Estimated by a model fitted to DFT

Crystal & Theory & Work of separation [J m⁻²] \\
\hline
Im-3m V(100) on Pm-3n W(111) & ML-predicted r2SCAN+rVV10 & 5.74 \\